Estimates, from a fitted model

For each compound: ML-estimated formation enthalpy [eV/atom]; ML-estimated melting point [K]
RuPt3IO7 is -0.72 1333
ZnN [Pm-3m, cubic] is 0.19 1193
Ba3Mn is 0.07 816
Li9H6N5 is -0.55 787
Nb10.61Ni2.39 is -0.08 1750
H2O6 is -0.03 234
Sb7Nb3 [I-43m, cubic] is -0.30 1500
Cs12Cd3H2Br20 is -1.73 739
Al2C3 is -0.01 1874
N1.84Cl0.16H4O3 is -0.38 301
CaMoS4 is -1.06 1271
NaMg3H2N3 is -0.69 1039
Sr2GdS4 [Pbam, orthorhombic] is -2.27 1757
EuHO is -2.14 1357
YbCa4Al3O10 is -3.48 2154
Tm3BrO4 is -3.72 2371